Note: every value here is a machine-learned estimate of the named method's result; none was calculated or measured. Some random noise has been added.

Note that the ML-HSE06 incremental interstitial binding energy for the Nb interstitial added to a single Se2V defect in diamond cubic elemental silicon (Fd-3m) (remark: all defects neutral) is 2.04 eV.
What does ML-HSE06 give for the binding energy Eb for neutral defects (positive = bound) of the Cr interstitial next to a substitutional Sn impurity at the Ge site in zincblende Si₀.₅Ge₀.₅ (alloy with ordered site occupancy)? about 0.27 eV.
ML-HSE06 predicts the binding energy of the complex (neutral defects, positive means attraction) for Cu on Ge's site next to interstitial Cr in zinc-blende SiGe (F-43m, an ordered alloy) to be 1.8 eV.
What does ML-HSE06 give for the pairing energy (neutral pair from neutral constituents, energy released on pairing) of Re on Si's site next to interstitial Na in zinc-blende SiGe (F-43m, an ordered alloy)? 1.62 eV.
Modelling a Co interstitial defect neighboring a W interstitial defect in diamond cubic elemental silicon (Fd-3m) with ML-HSE06, one finds that the binding energy Eb (energy cost of separating the pair) for neutral defects is 1.5 eV.
The ML-HSE06 binding energy (positive if they attract) (between neutral defects) for a cadmium substitutional complexed with a tellurium substitutional (CdSi–TeSi) in Si-I is 2.3 eV.
The value we adopt for the ML-HSE06 association energy (neutral defects, > 0 is attractive) of Ba on Si's site next to interstitial Ta in zinc-blende SiGe (F-43m, an ordered alloy) is 2.0 eV.
ML-HSE06 complex binding energy (neutral pair from neutral constituents, > 0 is attractive) for the strontium–ruthenium complex (Sr_Si–Ru_Ge) in zinc-blende SiGe (modeled as an ordered alloy): 2.09 eV.
The ML-HSE06 number for the binding energy (positive if they attract) (between neutral defects) of a nearest-neighbor V_Si–Y_Si pair in zinc blende SiGe (chemically ordered alloy) is about 3.1 eV.
Going by ML-HSE06, the stepwise interstitial binding energy for a complex of one vacancy and two Al on adjoining lattice sites in diamond-cubic germanium (Fd3̄m) with the Cu_i defect attached (remark: all defects neutral) should be 2.6 eV.
